Surrogate-model predictions

With surrogate r2SCAN+rVV10, we obtain for cubic InSb (110) covered by palmierite-type Ba3V2O8 (01-12) a work of separation of 0.35 J/m². With surrogate r2SCAN+rVV10, we obtain for P63/mmc Tb(10-11) on Pm-3m RuAl(111) a work of separation of 4.41 J/m². Calculations on Pnma TiB(001) on Fm-3m LaS(100) with surrogate r2SCAN+rVV10 yield a work of separation of 2.04 J/m². With surrogate r2SCAN+rVV10, we obtain for the C-terminated antiperovskite-structured Ti3AlC (001)/CuZn (110) interface (remark: this method has passed no lab check, and failed one on pairs that react) a work of separation of 2.57 J/m². With surrogate r2SCAN+rVV10, we obtain for tetragonal Ti5Si4 (001) covered by cubic ScSb (100) a work of separation of 1.82 J/m². Calculations on P63/mmc AuSn(0001) on F-43m SiC(100) with surrogate r2SCAN+rVV10 (remark: this method failed a lab check: work of separation) yield a work of separation of 3.64 J/m². Calculations on fcc Pt (110) covered by tetragonal TaAs (101) with surrogate r2SCAN+rVV10 yield a work of separation of 4.05 J/m². With surrogate r2SCAN+rVV10, we obtain for orthorhombic In4Te3 (010) covered by hexagonal Na3Sb (0001) a work of separation of 0.34 J/m².